{"formula": "MnNi4Sn2O10", "sg": "P-1", "case": "at 300 K", "xc": "ML-r²SCAN+U", "median relaxation time of heat-carrying phonons [ps]": 22.3}
{"formula": "triclinic Co₄DyO₂₂ScTeZn₁₀", "sg": "#2", "xc": "ML-r²SCAN+U", "vibrational Helmholtz free energy at 600 K [meV/atom]": -52}
{"formula": "MgSc2S4", "sg": "P2/m", "case": "at 300 K", "xc": "ML-DFT (r2SCAN)", "median relaxation time of heat-carrying phonons [ps]": 6.6}
{"formula": "monoclinic N₆RhTa₅", "sg": "#12", "xc": "ML-r²SCAN+rVV10", "DOS at E_F [per eV per atom]": 0.324}
{"formula": "monoclinic ClF₂Pr", "sg": "#11", "xc": "ML-r²SCAN+rVV10", "density [g/cc]": 5.14}
{"formula": "monoclinic O₅SbSi", "sg": "#15", "xc": "ML-r²SCAN+U", "P-wave velocity V_P [km s⁻¹]": 6.23}
{"formula": "monoclinic Br₂Cs₄FH", "sg": "#10", "xc": "ML-r²SCAN+rVV10 shifted to the HSE06 gap", "estimated E_onset − E_g [eV]": 0.174}
{"formula": "orthorhombic B₄Hf₁₂P₃Si₂Zr₆", "sg": "#38", "xc": "ML-DFT (r2SCAN)", "ρλ along the most favorable axis [×10⁻¹⁶ Ω m²]": 13.5}
{"formula": "monoclinic Ag₄Cs₄HfO₂₄W₆", "sg": "#4", "xc": "ML-r²SCAN shifted to the HSE06 gap", "estimated E_onset − E_g [eV]": 0.253}
{"formula": "orthorhombic CoMn₃Ti₄", "sg": "#47", "xc": "ML-DFT (r2SCAN)", "Im ε_inter at ħω = 2 eV": 17.8}
{"formula": "cubic As₇MnNi₈Y₈", "sg": "#216", "xc": "ML-DFT (r2SCAN)", "E [GPa]": 134}
{"formula": "tetragonal AgLaSrZn", "sg": "#99", "xc": "ML-DFT (r2SCAN)", "Im ε_inter at ħω = 5 eV": 4.71}
{"formula": "As8H18Cu2Br2N2", "sg": "P-6m2", "xc": "ML-r²SCAN+rVV10", "transverse sound velocity [km s⁻¹]": 1.45}
{"formula": "monoclinic In₂S₂Se₂Zn", "sg": "#5", "xc": "ML-r²SCAN+rVV10 and r²SCAN", "average energy of the polar longitudinal-optic modes [meV]": 30.0}
{"formula": "rhombohedral BiCr₂O₆V", "sg": "#146", "case": "absolute temperature 300 K", "xc": "ML-r²SCAN+U", "phonon thermal conductivity [W m-1 K-1]": 7.1}
{"formula": "orthorhombic In₂N₂W", "sg": "#25", "xc": "ML-r²SCAN+rVV10", "DOS at E_F [per eV per atom]": 0.224}